Read every value below as a machine-learned estimate of what the stated method would give, not as a calculation or measurement. Some random noise has been added.

The surrogate HSE06 hybrid DFT prediction for the total binding energy (fully separated minus clustered, neutral charge states throughout) of the vacancy-dopant cluster Se2Te2V in silicon is 10.7 eV.
Result for a vacancy with two Ga on neighbouring lattice sites in elemental silicon (Si) after capturing an extra Pt atom between lattice sites, surrogate HSE06 hybrid DFT level, neutral-interstitial binding energy: 4.1 eV.
Entry for the defect in diamond cubic Si (#227) made by adding one Co atom in an interstitial position to the Zn3V complex: surrogate HSE06 hybrid DFT capture energy (drop in energy on adding one neutral interstitial to the neutral cluster) = 2.46 eV.
The association energy (energy cost of separating the pair) for neutral pair from neutral constituents obtained with surrogate HSE06 hybrid DFT for Ga on Ge's site next to Ta on Ge's site in diamond-cubic Ge (Fd-3m) is 0.3 eV.
Density functional theory with surrogate HSE06 hybrid DFT puts the interstitial-to-cluster binding energy for the Fe interstitial trapped by a cluster of three As substituted next to a vacancy in diamond cubic Si (remark: all defects neutral) at 2.36 eV.
For a vacancy whose nearest neighbours include one Sn and one Si in diamond-cubic Ge (Fd-3m) (remark: all defects neutral), we find the surrogate HSE06 hybrid DFT cumulative binding energy to be about 0.8 eV.
